formula & functional & remark & result \\
\hline
MgS/CdS$_{1-x}$Se$_x$ (x = 0.3125) interface, coherently strained to (110)-oriented Ge & ML-HSE06 with spin–orbit coupling & this method failed a lab check & ΔE$_c$ (CdS$_{0.6875}$Se$_{0.3125}$ relative to MgS) -1.37 eV \\
GaAs/In$_{0.5625}$Ga$_{0.4375}$As$_{0.1875}$P$_{0.8125}$ interface, coherently strained to (001)-oriented GaAs & ML-HSE06 with spin–orbit coupling & this method failed a lab check & ΔE$_c$ (In$_{0.5625}$Ga$_{0.4375}$As$_{0.1875}$P$_{0.8125}$ relative to GaAs) 0.01 eV \\
ZnS$_{1-x}$Se$_x$ (x = 0.6875)/AlAs$_{1-x}$P$_x$ (x = 0.6875) interface, coherently strained to (110)-oriented InP & ML-HSE06 with spin–orbit coupling & this method failed a lab check & ΔE$_c$ (AlAs$_{0.3125}$P$_{0.6875}$ relative to ZnS$_{0.3125}$Se$_{0.6875}$) 0.21 eV \\
In$_x$Ga$_{1-x}$As (x = 0.5625)/In$_x$Ga$_{1-x}$As (x = 0.625) interface, coherently strained to (001)-oriented InP & ML-HSE06 with spin–orbit coupling & this method failed a lab check & ΔE$_c$ (In$_{0.625}$Ga$_{0.375}$As relative to In$_{0.5625}$Ga$_{0.4375}$As) -0.05 eV \\
Hg0.5625Zn0.4375S0.6875Te0.3125/In0.4375Al0.5625As0.1875Sb0.8125 on InP(001) & ML-HSE06 with spin–orbit coupling & this method failed a lab check & ΔE$_c$ (In$_{0.4375}$Al$_{0.5625}$As$_{0.1875}$Sb$_{0.8125}$ relative to Hg$_{0.5625}$Zn$_{0.4375}$S$_{0.6875}$Te$_{0.3125}$) 1.04 eV \\
GaAs/Si0.28125Ge0.71875 on Ge(001) & ML-HSE06 with spin–orbit coupling & this method failed a lab check & ΔE$_c$ (Si$_{0.28125}$Ge$_{0.71875}$ relative to GaAs) -0.05 eV \\
In$_x$Ga$_{1-x}$As (x = 0.9375)/In$_x$Ga$_{1-x}$Sb (x = 0.875) interface, coherently strained to (001)-oriented In$_{0.625}$Ga$_{0.375}$Sb & ML-HSE06 with spin–orbit coupling & this method failed a lab check & ΔE$_c$ (In$_{0.875}$Ga$_{0.125}$Sb relative to In$_{0.9375}$Ga$_{0.0625}$As) 0.72 eV \\
Hg$_x$Cd$_{1-x}$Se (x = 0.3125)/Hg$_{0.375}$Cd$_{0.625}$Se$_{0.5625}$Te$_{0.4375}$ interface, coherently strained to (001)-oriented GaSb & ML-HSE06 with spin–orbit coupling & this method failed a lab check & ΔE$_c$ (Hg$_{0.375}$Cd$_{0.625}$Se$_{0.5625}$Te$_{0.4375}$ relative to Hg$_{0.3125}$Cd$_{0.6875}$Se) 0.16 eV \\
In$_x$Ga$_{1-x}$P (x = 0.875)/Zn$_x$Cd$_{1-x}$Se (x = 0.1875) interface, coherently strained to (001)-oriented AlAs$_{0.55}$Sb$_{0.45}$ & ML-HSE06 with spin–orbit coupling & this method failed a lab check & ΔE$_c$ (Zn$_{0.1875}$Cd$_{0.8125}$Se relative to In$_{0.875}$Ga$_{0.125}$P) -0.25 eV \\
Si$_{1-x}$Ge$_x$ (x = 0.625)/In$_{0.3125}$Ga$_{0.6875}$As$_{0.5}$P$_{0.5}$ interface, coherently strained to (110)-oriented Si$_{0.25}$Ge$_{0.75}$ & ML-HSE06 with spin–orbit coupling & this method failed a lab check & ΔE$_c$ (In$_{0.3125}$Ga$_{0.6875}$As$_{0.5}$P$_{0.5}$ relative to Si$_{0.375}$Ge$_{0.625}$) 0.07 eV \\
Al$_{0.375}$Ga$_{0.625}$As$_{0.875}$Sb$_{0.125}$/Si interface, coherently strained to (001)-oriented Si$_{0.75}$Ge$_{0.25}$ & ML-HSE06 with spin–orbit coupling & this method failed a lab check & ΔE$_c$ (Si relative to Al$_{0.375}$Ga$_{0.625}$As$_{0.875}$Sb$_{0.125}$) -0.54 eV \\
In$_{0.75}$Al$_{0.25}$As$_{0.8125}$P$_{0.1875}$/Zn$_x$Cd$_{1-x}$S (x = 0.125) interface, coherently strained to (001)-oriented InP & ML-HSE06 with spin–orbit coupling & this method failed a lab check & ΔE$_c$ (Zn$_{0.125}$Cd$_{0.875}$S relative to In$_{0.75}$Al$_{0.25}$As$_{0.8125}$P$_{0.1875}$) -0.14 eV \\